# Estimates from a network trained on simulations for materials that may not exist

ML-r2SCAN and r2SCAN+rVV10 run on ZrSnI6 [P-31c, No. 163] finished: electronic dielectric constant = 6.3
ML-r²SCAN run on Hf7Al2Cu4S19 [R-3m] finished: electronic contribution to the dielectric constant from r2SCAN = 8
ML-r²SCAN run on SrMnO3 [R-3] finished: electronic contribution to the dielectric constant from r2SCAN = 5.3
ML-r2SCAN and r2SCAN+rVV10 run on Cs2AgBi [Cmcm, No. 63] finished: electronic dielectric constant = 7.2
ML-HSE06 run on Cs3O(NO2) [P-4m2] finished: electronic dielectric constant = 3.0
ML-r²SCAN run on RbYMnSe3 [Cmcm, No. 63] finished: electronic dielectric constant = 5.0
ML-HSE06 run on BaAg2MnV2O8 [C2/c] finished: electronic dielectric constant = 4.2
ML-r2SCAN+U and HSE06 run on K2Zn2O3 [P21/c, No. 14] finished: electronic dielectric constant = 3.2
ML-HSE06 run on Yb3NbBi6O16 [P-1, No. 2] finished: electronic dielectric constant = 4.8
ML-r²SCAN run on CaBrF [P4/nmm, No. 129] finished: electronic dielectric constant = 3.1
ML-r2SCAN+U and HSE06 run on CaFe3F9 [P21/m, No. 11] finished: electronic dielectric constant = 2.4
ML-r2SCAN and r2SCAN+rVV10 run on CuBiP2S6 [P-1, No. 2] finished: electronic dielectric constant = 8
ML-r2SCANh run on Nd3AlW3N10 [C2/c] finished: electronic dielectric constant = 6.3
ML-r2SCAN and r2SCAN+rVV10 run on Ba2HoTlBi2Te5Se3 [Cmc21] finished: electronic dielectric constant = 12
ML-r2SCAN and HSE06 run on PdRe2O8 [Fddd, No. 70] finished: electronic dielectric constant = 3.3
ML-HSE06 run on Mg2Sn3Se6S2 [P213] finished: electronic dielectric constant = 7.0
ML-r2SCAN+U and HSE06 run on CrTa3(VS4)6 [R3] finished: electronic dielectric constant = 10
ML-r²SCAN run on Ag2HgIn2S5 [C2221, No. 20] finished: electronic contribution to the dielectric constant from r2SCAN = 7.4
ML-r²SCAN run on Sr4V2O9 [P-3c1, No. 165] finished: electronic contribution to the dielectric constant from r2SCAN = 4.3
ML-r²SCAN run on Ti3SeS5 [Pnma, No. 62] finished: electronic contribution to the dielectric constant from r2SCAN = 15
ML-r²SCAN run on Ba(OCN)Cl [Amm2, No. 38] finished: electronic contribution to the dielectric constant from r2SCAN = 2.8
ML-HSE06 run on RbVF3 [P63cm, No. 185] finished: electronic dielectric constant = 2.3
ML-r²SCAN run on Lu2Po2O7 [Fd-3m, No. 227] finished: electronic dielectric constant = 5.9
ML-HSE06 run on Sr2HfSiO6 [Fm-3m, No. 225] finished: electronic dielectric constant = 3.8
ML-r2SCANh run on MgGaAlSi10O24 [P1, No. 1] finished: electronic dielectric constant = 2.2
ML-r²SCAN run on Ti2Co2SnSe [P-4m2, No. 115] finished: electronic contribution to the dielectric constant from r2SCAN = 20
ML-r²SCAN run on Li4GeRuO6 [P213] finished: electronic dielectric constant = 4.6
ML-HSE06 run on Ba2SrZnCd2F12 [P-1, No. 2] finished: electronic dielectric constant = 2.3
ML-r2SCAN+rVV10 and HSE06 run on Ba5As2O2 [C2/m, No. 12] finished: electronic dielectric constant = 6.3
ML-r²SCAN run on YPtSbO6 [P312, No. 149] finished: electronic dielectric constant = 4.6
ML-HSE06 run on LiFeAsO4 [Fdd2, No. 43] finished: electronic dielectric constant = 3.2
ML-r²SCAN run on BaCaS2O7 [Ama2, No. 40] finished: electronic contribution to the dielectric constant from r2SCAN = 2.6